compound & space group & functional & plasma frequency ωp [eV] \\
\hline
AsCu₅Ni₆ & Immm & ML-r2SCAN meta-GGA & 4.3 \\